In place of calculations or measurements, all entries below give a machine-learned model's estimate of what the named method would yield. Some random noise has been added.

Question: For Te on O's site next to interstitial Li in MgO (Fm-3m), what is the association energy for neutral defects (> 0 is attractive) in estimated HSE? Answer: 0.4 eV.
Estimated HSE | single-layer WS2 containing Zn substituting for W and one Au atom adsorbed on the sheet as nearest neighbours | binding energy (separated minus paired, all defects neutral) | about 1.6 eV
Estimated HSE binding energy Eb (neutral defects, positive means attraction) for a selenium-for-oxygen substitution neighboring a zirconium interstitial defect (Se_O–Zr_i) in monoclinic HfO2 (P2_1/c, monoclinic): 0.4 eV.
When C_O-Mn_i in ferroelectric orthorhombic hafnium oxide is treated with estimated HSE, the binding energy (positive if they attract) (between neutral defects) is 5.0 eV.
In this work, the pair binding energy (neutral pair from neutral constituents, positive means attraction) for Cr on Al's site next to S on O's site in theta-Al2O3 (C2/m) at the estimated HSE level is about 1.12 eV.
Applied to the Li_i-Y_B complex in c-BN, estimated HSE gives the binding energy (positive if they attract) (between neutral defects) as 0.5 eV.
Estimated HSE pair binding energy (energy cost of separating the pair) for neutral pair from neutral constituents for the Sb-H pair (Sb_Si–H_i) in Si2N2O (Cmc2_1): about 1.42 eV.
Note on Cl on O's site next to interstitial O in rutile SnO2 (P42/mnm): pairing energy for neutral pair from neutral constituents (positive if bound) with estimated HSE is 1.0 eV.
According to estimated HSE, the binding energy of the complex (isolated defects minus complex) for neutral pair from neutral constituents for a nearest-neighbor Si$_\text{O}$–As$_\text{Y}$ pair in cubic yttrium sesquioxide equals about 5.6 eV.
The binding energy of the complex (isolated defects minus complex) for neutral pair from neutral constituents for a Ga vacancy complexed with an interstitial Mo atom (V_Ga–Mo_i) in GaSb-I, according to estimated HSE, is about 2.1 eV.
Note that the estimated HSE binding energy (positive if they attract) (between neutral defects) for interstitial F next to interstitial Ti in rhombohedral LaAlO3 (R-3c) is 4.77 eV.
When Cr substituting for Al adjacent to interstitial N (Cr_Al–N_i) in theta-Al2O3 is treated with estimated HSE, the Eb (neutral pair from neutral constituents, isolated defects minus complex) is 2.0 eV.
For the E_bind (isolated defects minus complex) for neutral pair from neutral constituents for Te on O's site next to interstitial Al in HfSiO4 (I41/amd), the estimated HSE value is about -0.1 eV.
The estimated HSE functional places the pairing energy for neutral pair from neutral constituents (energy released on pairing) for N on Sb's site next to Se on Sb's site in zinc-blende GaSb (F-43m) at about 0.4 eV.
With estimated HSE, the complex binding energy (positive means attraction) for neutral defects for Cr$_\text{C}$–Si$_\text{C}$ in diamond (C) is -1.13 eV.
Our estimated HSE estimate of the binding energy (neutral defects, > 0 is attractive) for Ti on In's site next to interstitial N in CuAu-I ordered InGaAs2 (P-4m2, an ordered alloy) is 2.07 eV.
